ML-r2SCAN gives AlAg6Ge (P4nc) a plasma energy of 6.60 eV.
ML-r2SCAN gives Cd3Cu3Ni12Pd17Pb3 (C2) a plasma energy of 3.18 eV.
an ML model of the study of adsorption in HSE06 (starting from r2SCAN's structures) gives the (001) surface of TiZr4N4 (I4/m) an E_ads of CO (HSE06) of -3.23 eV.
ML-RPBE gives the (010) surface of Cs2PtC2H (Imm2) a S adsorption energy (RPBE) of -0.71 eV.
ML-HSE06 with spin–orbit coupling gives In0.5Ga0.5P/Si0.25Ge0.75 on Si(001) (remark: this method failed a lab check) a conduction band offset E_c(Si0.25Ge0.75) − E_c(In0.5Ga0.5P) of -0.11 eV.
ML-r2SCAN predicts that a neutral O vacancy in SrCuSi2O6 (I41/acd) (O-rich) has a formation energy of 4.80 eV.
ML-r2SCAN with HSE06's shift predicts that Se0.65As0.29In0.06 glass (remark: a learned potential made the glass; this method failed a lab check) has a predicted band gap energy by the Tauc method of 1.48 eV.
ML-r2SCAN+rVV10 predicts that C7H11N3O3 (P-1) has an electron effective mass of 6.3 m0.
ML-r2SCAN with HSE06 band edges predicts that Rh_Zn in ZnBaP2O7 (P-1) (remark: further charges may be stable) has a transition level ε(1+/0) measured from the VBM of 2.68 eV.
ML-r2SCAN+rVV10 predicts that VSb2Se4 (C2/m) has an effective mass of holes of 2.61 m0.
ML-HSEsol predicts that MgCa7O8 (P4/mmm) has a ΔH_f of -3.06 eV/atom.
ML-r2SCAN predicts that the (010) face of Ga2S5 (C2/m) has an ionization potential (IP) of 5.96 eV.
ML-r2SCAN on a learned potential's paths predicts that C migration by the interstitial mechanism in Fe3NiC (Pm-3m) (path: the easiest) has a diffusion energy barrier of 1.14 eV.
ML-r2SCAN predicts that HgTi2Te4O14 (P21) has an effective mass of holes of 5.2 m0.
ML-r2SCAN gives LaMg6Cu3Si3Pt6 (P1) a ΔH_f of -0.74 eV/atom.
ML-r2SCAN gives LaRb2F5 (Pnma) a r2SCAN-BTE orientationally averaged lattice thermal conductivity at 300 K in the isotopically pure limit of 1.06 W m-1 K-1.